Estimates for ideal, clean interfaces

Within ML-predicted r2SCAN+rVV10, Y3Ge4(001) (Cmcm) deposited on YCrO3(001) (Pnma) (remark: this method failed a lab check: work of separation) is found to have a work of interfacial separation of 1.88 J/m^2.

Cmcm ScGe2(021) on Pm-3m TbMg(100) was studied in ML-predicted r2SCAN+rVV10, where its work of interfacial separation equals 2.71 J/m^2.

RuGe(110) (P2_13) deposited on InGaAs2(112) (P-4m2) [zincblende (110)] was studied in ML-predicted r2SCAN+rVV10, where its work of interfacial separation equals 1.27 J/m^2.

Within ML-predicted r2SCAN+rVV10, Ir(111) (Fm-3m) deposited on Fe2B(101) (I4/mcm) is found to have a work of interfacial separation of 4.79 J/m^2.

Ru4Si3(001) (Pnma) deposited on W(110) (Im-3m) was studied in ML-predicted r2SCAN+rVV10, where its work of interfacial separation equals 4.97 J/m^2.

P-3m1 AgScSe2(10-10) on C2/m Zn2V2O7(110) was studied in ML-predicted r2SCAN+rVV10, where its work of interfacial separation equals 1.06 J/m^2.

Within ML-predicted r2SCAN+rVV10, LaRh2(100) (Fd-3m) deposited on ZrSiS(001) (P4/nmm) is found to have a work of interfacial separation of 1.88 J/m^2.

Within ML-predicted r2SCAN+rVV10, Th(100) (Fm-3m) deposited on Ca3BiN(110) (Pm-3m) (remark: this method failed a lab check: work of separation) is found to have a work of interfacial separation of 0.81 J/m^2.

Within ML-predicted r2SCAN+rVV10, P42/mnm TaO2(100) on P63/mmc Hf(0001) is found to have a work of interfacial separation of 3.2 J/m^2.

Within ML-predicted r2SCAN+rVV10, DyH2(110) (Fm-3m) deposited on Sr2Sn(100) (Pnma) (remark: this method failed a lab check: work of separation) is found to have a work of interfacial separation of 0.94 J/m^2.

HgIn(11-20) (R-3m) deposited on PrMg(100) (Pm-3m) was studied in ML-predicted r2SCAN+rVV10, where its work of interfacial separation equals 2.2 J/m^2.

SrMg2N2(0001) (P-3m1) deposited on InSe(0001) (P-6m2) was studied in ML-predicted r2SCAN+rVV10, where its work of interfacial separation equals 0.44 J/m^2.

P63/m Nb3S4(11-20) on I222 Ag2BaSnS4(010) was studied in ML-predicted r2SCAN+rVV10 (remark: this method failed a lab check: work of separation), where its work of interfacial separation equals 0.68 J/m^2.

NbN(10-10) (P-6m2) deposited on TmMg(110) (Pm-3m) was studied in ML-predicted r2SCAN+rVV10, where its work of interfacial separation equals 3.31 J/m^2.

Within ML-predicted r2SCAN+rVV10, Ta5N6(10-10) (P6_3/mcm) deposited on Nb3Ge(100) (Pm-3n) is found to have a work of interfacial separation of 4.7 J/m^2.

Within ML-predicted r2SCAN+rVV10, Ag(110) (Fm-3m) deposited on MgI2(01-11) (P-3m1) (remark: this method failed a lab check: work of separation) is found to have a work of interfacial separation of 0.51 J/m^2.